Surrogate-model predictions

α-Al2O3 (R-3c), As on O's site next to Ge on Al's site
functional: ML-estimated HSE06
remark: shallow levels aren't counted
transition level ε(2+/+) measured from the VBM: 2.03 eV

wurtzite GaN (P63mc), In on Ga's site next to interstitial O
functional: ML-predicted HSE06
remark: shallow levels aren't counted
transition level ε(+/0) measured from the VBM: 0.38 eV

4H-silicon carbide, complex formed by a substitutional chromium impurity at the silicon site and an interstitial nickel atom
functional: ML-predicted HSE06
remark: shallow levels aren't counted
transition level ε(+/0) measured from the VBM: 1.08 eV

tetragonal zirconium silicate (I4$_{1}$/amd), complex formed by a substitutional silver impurity at the zirconium site and a substitutional lanthanum impurity at the zirconium site
functional: ML-predicted HSE06
remark: shallow levels aren't counted
transition level ε(−/2−) measured from the VBM: 1.07 eV